hexagonal MnNiGa (space group P6₃/mmc) | ML-DFT (r2SCAN) | negative ratio of transverse to axial strain: 0.297
hexagonal NaSc₃Bi₂Sb₂S₇ (space group P6̄m2) | ML-r2SCAN+rVV10 | negative ratio of transverse to axial strain: 0.307
monoclinic Li₄Be₃(AuO₄)₃Cl (space group Pm) | ML-DFT (r2SCAN) | negative ratio of transverse to axial strain: 0.286
Ta2RhTi3 (space group P63/mmc) | ML-DFT (r2SCAN) | negative ratio of transverse to axial strain: 0.318
orthorhombic Cu₂Br₃ (space group Imm2) | ML-DFT (r2SCAN) | negative ratio of transverse to axial strain: 0.331
Tb3AuGe2 (space group Pnma) | ML-DFT (r2SCAN) | negative ratio of transverse to axial strain: 0.269
monoclinic C₄H₁₀Ti₂I₂N₂ (space group C2/c) | ML-r2SCAN+rVV10 | negative ratio of transverse to axial strain: 0.279
Sr2Ir3PdAs4 (space group P-4m2) | ML-DFT (r2SCAN) | negative ratio of transverse to axial strain: 0.364
HfTeO5 (space group P-1) | ML-DFT (r2SCAN) | negative ratio of transverse to axial strain: 0.260
trigonal SrPtSbO₆ (space group P312) | ML-DFT (r2SCAN) | negative ratio of transverse to axial strain: 0.325
Al5Fe15Ni6Pt4 (space group C2) | ML-DFT (r2SCAN) | negative ratio of transverse to axial strain: 0.328
rhombohedral LiSrCl₃ (space group R3c) | ML-DFT (r2SCAN) | negative ratio of transverse to axial strain: 0.317
rhombohedral Ra₄SSe₃ (space group R3m) | ML-r2SCAN+rVV10 | negative ratio of transverse to axial strain: 0.292
monoclinic Nb₃Ag₅Sb₅ (space group C2) | ML-DFT (r2SCAN) | negative ratio of transverse to axial strain: 0.324
YScAl2Au2 (space group P4mm) | ML-DFT (r2SCAN) | negative ratio of transverse to axial strain: 0.317
La2PdPtSi4 (space group Amm2) | ML-DFT (r2SCAN) | negative ratio of transverse to axial strain: 0.284
orthorhombic Cr₆Co₈Ni₂Rh₅ (space group Cmcm) | ML-DFT (r2SCAN) | negative ratio of transverse to axial strain: 0.256
tetragonal La₉Cu₃Sn₃C₂ (space group P4/mmm) | ML-DFT (r2SCAN) | negative ratio of transverse to axial strain: 0.286
monoclinic Ba₄ScSi₂BiTe₁₀ (space group C2) | ML-r2SCAN+rVV10 | negative ratio of transverse to axial strain: 0.279
orthorhombic Ca₂In₃ (space group Fdd2) | ML-DFT (r2SCAN) | negative ratio of transverse to axial strain: 0.255
tetragonal CsTa₃SnSb₂ (space group P4) | ML-r2SCAN+rVV10 | negative ratio of transverse to axial strain: 0.275
monoclinic PdFe₂Br₈ (space group C2/m) | ML-r2SCAN+rVV10 | negative ratio of transverse to axial strain: 0.289
tetragonal Sr₅ZnGa₄ (space group P4/mmm) | ML-DFT (r2SCAN) | negative ratio of transverse to axial strain: 0.217
orthorhombic calcium nitride fluoride (Ca₂NF) (space group Pna2₁) | ML-DFT (r2SCAN) | negative ratio of transverse to axial strain: 0.284
tetragonal KLiSmTaO₅ (space group P4/nmm) | ML-DFT (r2SCAN) | negative ratio of transverse to axial strain: 0.280
trigonal Hf₆N (space group P3̄1m) | ML-DFT (r2SCAN) | negative ratio of transverse to axial strain: 0.257
orthorhombic Ho₃TmO₆ (space group Cmc2₁) | ML-DFT (r2SCAN) | negative ratio of transverse to axial strain: 0.307
V2Pd (space group Pa-3) | ML-DFT (r2SCAN) | negative ratio of transverse to axial strain: 0.313
La3Ni7Sn2 (space group R-3m) | ML-DFT (r2SCAN) | negative ratio of transverse to axial strain: 0.363
Ti4PSe2S (space group P2/m) | ML-DFT (r2SCAN) | negative ratio of transverse to axial strain: 0.243
cubic CsBi₂ (space group Fd3̄m) | ML-r2SCAN+rVV10 | negative ratio of transverse to axial strain: 0.332
hexagonal CaPt₄Sb₆ (space group P6̄m2) | ML-DFT (r2SCAN) | negative ratio of transverse to axial strain: 0.395